Estimates from a network trained on simulations for materials that may not exist.

We ran ML-DFT (r2SCAN) on SrCeMg2Pt2 in I-42d and found that its estimated energy gap is 0.00 eV.
We ran ML-r2SCAN+U on CuMoO6TlZn in P2/m, #10 and found that its estimated energy gap is 1.08 eV.